These calculated values have been blurred a little, so none is exact.

For reference, the approximate r²SCAN transition level (+4/+2) above E_v for the (S(O) + O(i)) complex in monoclinic HfO2 (P2_1/c) (remark: S_O–O_i(+4) has rearranged away from the named sites; S_O–O_i(+2) has rearranged away from the named sites) is 1.09 eV.
Approximate r²SCAN | W on Hf's site in HfZrO4 (Pc, an ordered alloy) (remark: some electrons of W_Hf(-3) may be the host's own) | transition level (-1/-3) above E_v | 4.3 eV
Approximate r²SCAN puts the migration barrier within the (0 0 1) plane for Be migration by the interstitial mechanism in WS2 (P63/mmc, bulk 2H, charge +2) at about 0.79 eV.
We report the approximate HSE maximum saddle-point energy of jumps in which the solute moves for vacancy-assisted diffusion of substitutional Zr on La sites in lanthanum oxide La2O3 (P-3m1, hexagonal, q=-2) as 2.3 eV.
The predicted three-dimensional migration energy for interstitial F (F(i)) diffusion in ordered Si0.5Ge0.5 (F-43m, ordered zinc-blende, q=+1) (remark: At the lowest form or the saddle a carrier is only weakly bound, and spreads over much of the supercell), using approximate r²SCAN, is about 1.12 eV.
Estimated segregation energy from bulk In0.5Ga0.5As for Al replacing Ga or In at the interface of In0.5Ga0.5As grown on InP(001) (2D concentration of 1.43×10¹⁴ atoms per cm²) (approximate r²SCAN): -0.15 eV.
If you need the unrelaxed W_sep for ML WSi2N4 in contact with lead(111), approximate r2SCAN+rVV10 gives 0.2 J/m².
The entry for Ga on Hf's site next to Ga on Hf's site in HfZrO4 (Pc, an ordered alloy) (remark: the host may rearrange around Ga_Hf–Ga_Hf(0)) records the approximate HSE E_b for neutral pair from neutral constituents (energy cost of separating the pair) as about 1.35 eV.
[approximate r²SCAN] The free energy of grain boundary segregation for the Y impurity in Ni at T = 550 K is -2.04 eV.
With approximate HSE, the E_b for neutral pair from neutral constituents (energy cost of separating the pair) for the (S(N) + V(N)) complex in wurtzite AlN (P6_3mc) is about 1.74 eV.
The energy change on segregation from the bulk that approximate HSE06 (Ansatz, unrelaxed) assigns to the P-on-Si defect in atomic layer 3 (site 1, next to 4 Si atoms) of the Si/amorphous Ti0.33Si0.67 junction, sample 2 is -0.8 eV.
We report the approximate r2SCAN+rVV10 with HSE06 band edges barrier height for electrons going from P to YN for Fm-3m YN(100) on Cmce P(010) as 1.2 eV.
Applied to Hf on Al's site next to interstitial H in wurtzite AlN (P63mc), approximate HSE gives the acceptor level (0/-1) above E_v as about 5.71 eV.
For the (Zn(Al) + Zr(Al)) complex in α-Al2O3 (R-3c), we find the approximate HSE metastable double acceptor level (-1/-2) below E_c to be -0.14 eV.
Density functional theory with approximate r2SCAN+rVV10 with HSE06 band edges puts the barrier height for holes going from InP to BaGeO3 for F-43m InP(100) on P212121 BaGeO3(001) at about 3.3 eV.
The barrier height for electrons going from BPO4 to OsSb2 obtained with approximate r2SCAN+rVV10 with HSE06 band edges for Pnnm OsSb2(110) on I-4 BPO4(100) is about -2.16 eV.
This section concerns Cu Σ5(210) GB + O_i (site 2, ×2 cell), whose average segregation energy per defect in approximate HSE06 (Ansatz, on a learned potential's structure, coarse mesh) is about -1.13 eV.
The predicted migration barrier ΔE_m in all three dimensions (upper limit) for W migration by the interstitial mechanism in ZrSiO4 (I41/amd, zircon-type, charge +6), using approximate r²SCAN, is 1.9 eV.
